At the ML-DFT-r2SCAN level, Y3Co6Ni7Pd4Pt (Imm2) shows an interband ε_2 averaged over 800–2500 nm of 48.2. At the ML-DFT-r2SCAN level, ZrPd2Os9 (P6/mmm) shows a reflectivity (633 nm) of 67.9 %. At the ML-DFT-HSE06 level, C10H8Br2N2S2Si (P-1) shows a predicted minimum direct energy gap of 3.60 eV. According to ML-DFT-HSE06, a fluorine-for-selenium substitution in Rb3GePSe7 (P-1) (remark: further charges may be stable) has a (0/−1) acceptor level below the conduction band of 1.02 eV. According to ML-r2SCAN + SOC, sodalite-type Sr4Al6O12S has a conduction-band spin splitting Δ_c of 0.0 meV. At the ML-r2SCAN shifted to the HSE06 gap level, Cs2W2UO9(BrO3)2 (P-1) shows a birefringence at 589 nm of 0.127. At the ML-DFT-r2SCAN level, CaEr3Al2 (C2/m) shows an electrical resistivity times electron MFP of 39.2 ×10⁻¹⁶ Ω m². At the ML-DFT-r2SCAN level, Y7Ga16Sb (P4/mmm) shows a 700–1350 nm absorption cross section per volume of a sphere in water in the small-particle limit of 3.66 μm²/μm³. At the ML-r2SCAN+rVV10 level, Na2InTe3 (R-3m) shows a Drude plasma energy (maximum over directions) of 3.17 eV. At the ML-DFT-r2SCAN level, Zr8V2Pd2N3 (Pmmm) shows a spectral width of the hyperbolic regime of 0.000 eV. According to ML-DFT-r2SCAN, Ni3Pd (I4/mmm) has an energy gain of the FM state over the most stable alternative spin configuration of 51 meV per magnetic atom. At the ML-DFT-r2SCAN level, a neutral barium vacancy defect in Ba3Au4As4 (Immm) shows a vacancy-induced change in total magnetic moment of -0.001 μB. According to ML-DFT-r2SCAN, Ni2Zn3Ga (Cmcm) has a cohesive energy per atom with spin-orbit coupling (SOC) of 2.97 eV/atom. At the ML-DFT-r2SCAN level, the (101) surface plane of LaCrS3 (Pnma) shows a predicted energy gap at the surface of 0.53 eV. At the ML-r2SCAN+U level, BeFe3(SO4)6 (R3) shows a predicted rate of change of the minimum vertical gap with the natural logarithm of volume of -1.73 eV. At the ML-DFT-r2SCAN level, Al4SnS7 (Pc) shows an e⁻ polaron binding energy of 77 meV.